## Y2Cr6InRuC2 (space group P1)
ML-PBEsol results
ρ(300 K): 174 μΩ cm

## hexagonal SrS₆F (space group P6₃/mmc, No. 194)
ML-r2SCAN results
ρ(300 K): 47 μΩ cm

## rhombohedral Ca₂Cu₃Zn₈Al₆ (space group R-3m, No. 166)
ML-r2SCAN results
ρ(300 K): 14.8 μΩ cm

## orthorhombic Ce₄As₃S (space group Ibam, No. 72)
ML-PBEsol results
ρ(300 K): 43.3 μΩ cm

## hexagonal RhTa₃S₆ (space group P6₃22, No. 182)
ML-r2SCAN results
ρ(300 K): 74 μΩ cm

## hexagonal Al₅Sn₃B (space group P6₃/mcm, No. 193)
ML-PBEsol + spin-orbit coupling results
ρ(300 K): 18.7 μΩ cm

## orthorhombic SrZr₇Mn₃Si₄B₃ (space group Pmm2, No. 25)
ML-r2SCAN results
ρ(300 K): 94 μΩ cm

## monoclinic TiN (space group C2, No. 5)
ML-PBEsol results
ρ(300 K): 24.5 μΩ cm

## orthorhombic K₂Pt₂Ge (space group C222₁, No. 20)
ML-r2SCAN results
ρ(300 K): 46.3 μΩ cm

## V4RuB4 (space group C2/m)
ML-PBEsol results
ρ(300 K): 20.2 μΩ cm

## orthorhombic GdNiAs₂ (space group Cmcm, No. 63)
ML-PBEsol results
ρ(300 K): 33.5 μΩ cm

## Ce2CoSb4 (space group P-4m2)
ML-r2SCAN results
ρ(300 K): 51 μΩ cm